A fitted model's guesses for known or invented materials (not first-principles results)

We ran ML-r2SCAN meta-GGA on cubic W₇Co₈AlGe₈ [F-43m] and found that its electronic DOS g(E_F) is 0.414 per eV per atom.